formula	symmetry	system	theory	remark	result
junction between KTaO3 and LaAlxSc1−xO3 (x = 0.25) on BiScO3(001)	-	-	an ML model of a dielectric-dependent hybrid with spin–orbit coupling	this method failed a lab check	valence band step from LaAl0.25Sc0.75O3 to KTaO3 0.02 eV
Ba6SrZr(BO3)6	R-3	Nb on Zr's site	ML-r²SCAN with HSE06 band edges	further charges may be stable	ε(0/−) − Ev 4.17 eV
TlAlTe	Pnma	Tl/Te site exchange, charge: 0	ML-r²SCAN+rVV10	-	swap energy ΔE_swap for two nearby atoms 1.49 eV
BN(100) (F-43m) covered by Ni3Sn4(001) (C2/m)	-	-	ML-r²SCAN+rVV10	this method failed a lab check	interface separation energy 2.04 J/m2
ZnV2O6	C2/m	(20-1) surface	an ML model of the study of adsorption in HSE06+D4 (starting from r²SCAN's structures)	-	CO adsorption energy (HSE06+D4) -0.29 eV
ScTa/a-HfO2 interface, with 2 O/nm² at the interface	-	-	ML-r2SCAN	a learned potential made the glass	work per unit area to separate the interface without relaxation 4.01 J/m2
Al21Se79 glass	-	-	ML-r²SCAN+D3	a learned potential made the glass	formation energy -0.31 eV per atom
C12H8I2GeN2	C2/c	-	ML-r²SCAN+rVV10	-	electron effective mass 3.9 m_0